At the ML-r2SCAN+rVV10, without spin-orbit coupling, over all directions level, tetragonal HgBeSe$_2$ (P$\bar{4}$m2) shows an effective mass of electrons of 0.135 m0.
According to ML-HSE06, La2MgWO6 (R-3) has an electronic dielectric constant of 4.77.